Machine-learning estimates, not calculations

Task: estimate the ML-r2SCAN+rVV10 result for Rh(111) on ZnTiO3(10−14) (ilmenite structure) (remark: this method failed a lab check: a work of adhesion's change between two substrates).
Answer: ideal work of separation (W_sep) 1.39 J m⁻²

Task: estimate the ML-r2SCAN+rVV10 result for Fd-3m LuIr2(100) on R3c BiAlO3(11-20) (remark: this method failed a lab check: work of separation).
Answer: separation work 3.56 J m⁻²

Task: estimate the ML-r2SCAN+rVV10 result for the hexagonal AlN(10-10)/tetragonal Ga2AsP(100) [zincblende (110)] interface.
Answer: separation work 1.24 J m⁻²

Q: What does ML-r2SCAN+rVV10 give for the L12 Ni3Si(110)/cubic ZrN(100) interface?
A: The separation work is 3.27 J m⁻².

Q: What does ML-r2SCAN+rVV10 give for the ε-Cu15Si4(110)/cubic ZnSe(110) interface (remark: this method failed a lab check: work of separation)?
A: The separation work is 1.06 J m⁻².

Task: estimate the ML-r2SCAN+rVV10 result for the cubic Ge(110)/rhombohedral KSmS2(10-14) interface.
Answer: separation work 0.58 J m⁻²

Task: estimate the ML-r2SCAN+rVV10 result for the body-centered cubic Mo(100)/tetragonal MnIr(112) interface.
Answer: separation work 4.58 J m⁻²

Q: What does ML-r2SCAN+rVV10 give for the CsCl-type PrMg(100)/cubic Si(100) interface (remark: this method failed a lab check: work of separation)?
A: The separation work is 3.64 J m⁻².